{"compound": "GdAsS₃", "space_group": "Pna2₁, orthorhombic", "method": "ML-r²SCAN", "sum of IR intensities [km/mol]": 2357}
{"compound": "calcium strontium iron fluoride (Ca₇SrFe₆F₃₄)", "space_group": "C2/m, monoclinic", "method": "ML-r2SCAN+U", "spacing between the uppermost valence band and the next one of like spin [eV]": 0.017}